Estimated by a model fitted to DFT

1. TiSi2(010) (C49 structure) with a NiAl(110) overlayer: ML-estimated r2SCAN+rVV10 (remark: this method has passed no lab check, and failed one on pairs that react) interface separation energy 2.89 J/m^2
2. P-3m1 TiTe2(0001) covered by Fm-3m Ir(111): ML-estimated r2SCAN+rVV10 work of separation per unit area 1.64 J/m^2
3. Fm-3m Co2MnGe(111) covered by I4/mmm In(101): ML-estimated r2SCAN+rVV10 work of separation per unit area 2.96 J/m^2
4. P-6m2 WC(11-20) covered by P6/mmm YCu5(0001): ML-estimated r2SCAN+rVV10 work of separation per unit area 3.85 J/m^2
5. Pnma SrCaGe(001) covered by R-3 ZnSnF6(01-12): ML-estimated r2SCAN+rVV10 work of separation per unit area 1.74 J/m^2
6. R-3c IrF3(01-12) covered by I4/mmm TiH2(101): ML-estimated r2SCAN+rVV10 (remark: this method failed a lab check: work of separation) work of separation per unit area 2.26 J/m^2
7. P-31m Ta2N(10-10) covered by Immm Ti3B4(001): ML-estimated r2SCAN+rVV10 work of separation per unit area 3.49 J/m^2
8. Im-3m Nb(110) covered by Pm-3n Nb3Sn(100): ML-estimated r2SCAN+rVV10 work of separation per unit area 3.99 J/m^2
9. Fm-3m ZrB12(110) on Fm-3m Au(100): ML-estimated r2SCAN+rVV10 work of separation per unit area 2.85 J/m^2
10. P3_121 IrGe4(10-11) covered by Fd-3m LiZn(100): ML-estimated r2SCAN+rVV10 work of separation per unit area 1.81 J/m^2
11. I-42d CaGeN2(110) on P2/c LuTaO4(010): ML-estimated r2SCAN+rVV10 work of separation per unit area 1.31 J/m^2
12. P6_3/mmc Mg(10-10) covered by I4/mmm VNi3(101): ML-estimated r2SCAN+rVV10 work of separation per unit area 3.28 J/m^2
13. Pmn2_1 Cu2HgSiS4(010) covered by I4/mmm NbGa3(001): ML-estimated r2SCAN+rVV10 (remark: this method failed a lab check: work of separation) work of separation per unit area 1.23 J/m^2
14. I4/mmm MoSi2(101) covered by P6_3/mmc Nb4AlC3(0001): ML-estimated r2SCAN+rVV10 work of separation per unit area 4.3 J/m^2
15. R32 Ni3S2(10-11) on P4/mmm NbIr(101): ML-estimated r2SCAN+rVV10 work of separation per unit area 2.69 J/m^2
16. P21/c ZrO2(110) on R-3m RbHoSe2(0001): ML-estimated r2SCAN+rVV10 work of separation per unit area 0.28 J/m^2